Surrogate-model predictions

| crystal | symmetry | case | functional | result |
|---|---|---|---|---|
| ZB gallium monoarsenide | - | pair made of nitrogen at an interstitial site and substitutional silicon on the gallium site (N_i–Si_Ga) | surrogate HSE06 | binding energy (positive if they attract) (Fermi level at mid-gap) 0.93 eV |
| m-hafnium(IV) oxide | - | pair made of an oxygen interstitial and substitutional arsenic on the hafnium site (O_i–As_Hf) | ML-estimated HSE06 | binding energy (positive if they attract) (As_Hf(+1) + O_i(0) → As_Hf–O_i(+1)) 0.26 eV |
| alpha-gallium mononitride | - | pair made of substitutional hafnium on the gallium site and substitutional cadmium on the gallium site (Hf_Ga–Cd_Ga) | ML-estimated HSE06 | binding energy (positive if they attract) (between neutral defects) 3.29 eV |
| tetragonal strontium titanium trioxide | #140 | pair made of potassium at an interstitial site and copper at an interstitial site (K_i–Cu_i) | ML-estimated HSE06 | binding energy (positive if they attract) (Cu_i(+3) + K_i(+1) → Cu_i–K_i(+4)) -0.04 eV |
| h-boron nitride | #194 | pair made of sodium at an interstitial site and substitutional carbon on the boron site (Na_i–C_B) | ML-HSE06 | binding energy (positive if they attract) (C_B(-1) + Na_i(-1) → C_B–Na_i(-2)) 1.72 eV |
| 4H-SiC | P63mc | Al on Si's site next to Ta on C's site | estimated HSE06 | binding energy (positive if they attract) (Fermi level at mid-gap) 0.7 eV |
| 2H-MoS2 | P63/mmc | Ag on Mo's site next to N on S's site | ML-estimated HSE06 | binding energy (positive if they attract) (Ag_Mo(0) + N_S(0) → Ag_Mo–N_S(0)) 0.46 eV |
| ordered Hf0.5Zr0.5O2 | #7 | pair made of an oxygen interstitial and substitutional selenium on the oxygen site (O_i–Se_O), an ordered alloy | ML-predicted HSE06 | binding energy (positive if they attract) (Fermi level at the host's own trapped hole's level) 0.27 eV |
| diamond-cubic Ge | Fd-3m | Te on Ge's site next to interstitial Ge | ML-HSE06 | binding energy (positive if they attract) (Te_Ge(+2) + Ge_i(0) + e⁻ → Te_Ge–Ge_i(+1)) 0.47 eV |
| 2H-aluminium nitride | - | pair made of substitutional yttrium on the aluminum site and substitutional carbon on the aluminum site (Y_Al–C_Al) | surrogate HSE06 | binding energy (positive if they attract) (C_Al(-2) + Y_Al(0) → C_Al–Y_Al(-2)) 1.03 eV |
| sapphire (aluminum(III) oxide) | - | pair made of substitutional tin on the aluminum site and substitutional hafnium on the aluminum site (Sn_Al–Hf_Al) | ML-predicted HSE06 | binding energy (positive if they attract) (Fermi level at the conduction band's bottom) 1.09 eV |
| MgO | Fm-3m | Ag on Mg's site next to Li on Mg's site | surrogate HSE06 | binding energy (positive if they attract) (Ag_Mg(+1) + Li_Mg(0) → Ag_Mg–Li_Mg(+1)) 0.4 eV |
| diamond cubic elemental silicon | - | pair made of gold at a substitutional site and aluminum at a substitutional site (Au_Si–Al_Si) | ML-HSE06 | binding energy (positive if they attract) (between neutral defects) 1.33 eV |
| hexagonal germanium(IV) oxide | - | pair made of substitutional yttrium on the germanium site and substitutional copper on the germanium site (Y_Ge–Cu_Ge) | ML-predicted HSE06 | binding energy (positive if they attract) (between neutral defects) 2.02 eV |
| monoclinic gallium sesquioxide | - | pair made of substitutional tellurium on the oxygen site and substitutional silicon on the oxygen site (Te_O–Si_O) | ML-estimated HSE06 | binding energy (positive if they attract) (Si_O(0) + Te_O(0) → Si_O–Te_O(0)) 0.83 eV |
| indium gallium zinc oxide | #10 | pair made of substitutional rhenium on the zinc site and substitutional aluminum on the indium site (Re_Zn–Al_In), an ordered alloy | estimated HSE06 | binding energy (positive if they attract) (Al_In(0) + Re_Zn(+1) → Al_In–Re_Zn(+1)) 0.04 eV |